| Crystal | Symmetry | Functional | Stiffness coefficient c66 [GPa] |
|---|---|---|---|
| NbCu4Sn | C2/m, #12 | ML-DFT-r2SCAN | 70.5 |
| Cu5Pd4Sr | P4/mmm | ML-DFT-r2SCAN | 51.9 |
| Sb5Cl3O5F2 | Pnma, #62 | ML-r²SCAN+rVV10 | 13.2 |
| SrCaEu2O4 | P4/nmm, #129 | ML-DFT-r2SCAN | 66.1 |
| V2Mo4Ga3C3 | C2/c, #15 | ML-DFT-r2SCAN | 115.6 |
| Ca2GeInC | P4/mmm, #123 | ML-DFT-r2SCAN | 31.4 |
| Ba3MoO5 | P4/ncc, #130 | ML-DFT-r2SCAN | 40.4 |
| AuBi2O6 | P21/c, #14 | ML-DFT-r2SCAN | 39.7 |
| MgSnP | P4/mmm, #123 | ML-DFT-r2SCAN | 49.5 |
| Sr2Mn4AlSi3 | P-4m2, #115 | ML-DFT-r2SCAN | 50.1 |
| CaLa3BiSb7 | Pm | ML-r²SCAN+rVV10 | 36.8 |
| YScZn2 | P4/mmm, #123 | ML-DFT-r2SCAN | 61.5 |
| Sc3Nb6Fe18Mo8 | I4/mmm, #139 | ML-DFT-r2SCAN | 64.4 |
| Y2AlRu2 | Immm, #71 | ML-DFT-r2SCAN | 47.8 |
| TlRhAuF8 | P21/c, #14 | ML-DFT-r2SCAN | 11.1 |
| Y2In8Cu5Si | Imma, #74 | ML-DFT-r2SCAN | 43.1 |
| Pd3C2Hf2 | C2/m, #12 | ML-DFT-r2SCAN | 94.3 |
| ScCoAl2 | Pnma, #62 | ML-DFT-r2SCAN | 72.6 |
| C13H23N3O3 | P1, #1 | ML-DFT-r2SCAN | 6.2 |
| TiGaSb | P4/nmm | ML-DFT-r2SCAN | 77.6 |
| NiInGaO4 | Imma | ML-r²SCAN+U | 57.9 |
| FCa4In8 | I4/mmm, #139 | ML-DFT-r2SCAN | 22.9 |
| Sr8Cu4Ni7Os | Cmcm, #63 | ML-DFT-r2SCAN | 22.3 |
| Mg2Be6Zn4Te3Se9 | Pc, #7 | ML-r²SCAN+rVV10 | 30.5 |